Rough figures, taken from calculations and perturbed at random

According to approximate HSE06, a complex of Ga on the Ge site and N replacing a Ge atom in diamond-cubic Ge (Fd-3m) has an energy of the 0/-1 transition below the conduction band bottom of -0.15 eV.
According to approximate HSE06, the As_Ga-Zn_Ga complex in zinc-blende GaAs (F-43m) has a binding energy for As_Ga(+1) + Zn_Ga(-1) → As_Ga–Zn_Ga(0) of 0.16 eV.